Formula & Space group & Theory & Mean electron mass [electron masses] \\
\hline
Ba$_2$AuMoO$_6$ & No. 139 & ML-r²SCAN+U & 1.30 \\
Ag$_2$SnTe$_3$ & No. 4 & ML-r²SCAN & 0.133 \\